Estimates, from a fitted model

For each compound: ML-estimated bandgap [electron volts]; ML-estimated compression modulus [gigapascals]
Dy4Ce(TeO)4 1.0, 61
Sb8Br2O11 2.9, 29.5
EuGe6N9 2.5, 151
Ba1.96Ca0.04SmCrTe5 0.58, 37.9
Sr2MnCu2(SO)2 1.9, 76
AgCl0.6Br0.4 2.8, 42.3
Ta2PdS5.4Se0.6 0.76, 51
Na2Sr3Ca2Al2P6 1.9, 50
H1.8Cl0.2 10.6, 2.41
ZnY2S4 2.8, 72
Mg0.82Mn0.18SiN2 4.4, 180
Ba0.98Sr0.02F2 10.5, 57
Sn0.54Ge0.46Se 1.0, 37.3
YFe2BiO6 1.8, 148
Sm0.8Nd1.2Mg4O9 [P-3c1] 4.8, 136
Tl2Ag3Hg2I9 2.3, 14.4
Ge0.96Si0.04Te 0.68, 36.4
Pb0.9Eu0.1S 0.9, 49.3
FeP0.9Si0.1Se3 1.3, 33.9
LiAlP4PbS10 2.6, 23.8
InAgGeS4 2.6, 36.7
Sr3GeS5 3.1, 43.2
RbCuZrBr3 1.2, 26.1
Zr0.74Co0.26O2 2.4, 178
PrFe2BiO6 [Pnma] 1.9, 148
BaP2PtS8 2.1, 23.2
CrSiO3 3.0, 102
Cs2AgBiBr2.9I3.1 [Fm-3m] 2.0, 21.1
As4Cd9S15 2.3, 38.2
La0.99Y0.01CrO3 [Pnma] 3.0, 186
Ge0.59Sn0.41O2 4.1, 208
InPdSBr 1.8, 34.1